Estimates from a network trained on simulations for materials that may not exist (not calculations).

We ran ML-r2SCAN+rVV10 on monolayer WSSe (S side down) on HfSiS and found that its unrelaxed work of separation is 0.29 J/m².
When single-layer MoSSe (S side down)/TiN (100) is calculated with ML-r2SCAN+rVV10, the unrelaxed work of separation is 0.82 J/m².
When single-layer ZrS<sub>2</sub>/TiN (110) is calculated with ML-r2SCAN+rVV10, the unrelaxed work of separation is 1.72 J/m².
When single-layer SnO/V (110) is calculated with ML-r2SCAN+rVV10, the unrelaxed work of separation is 1.79 J/m².